BaCaCo2F8 in P4/mmm was studied in ML-r2SCAN+U, where its incompressibility equals 79 GPa.